Surrogate-model predictions

surrogate r²SCAN+rVV10 gives a film of hexagonal BaAg5(0001) on rhombohedral Al4C3(0001) (remark: this method failed a lab check: work of separation) a separation work of 1.27 J/m². surrogate r²SCAN+rVV10 predicts that a film of monoclinic XeF3(11-1) on loellingite FeAs2(101) has a separation work of 2.71 J/m².